Estimates, from a fitted model

For each compound: ML-estimated longitudinal sound velocity [km·s⁻¹]; ML-estimated isotropic shear modulus [GPa]; ML-estimated formation enthalpy [eV/atom]; ML-estimated bulk modulus K [gigapascals]
Nd2Co2Se3S3: 4.52, 38, -1.3, 77
SrCo3P2H2O10: 5.9, 44, -2.1, 85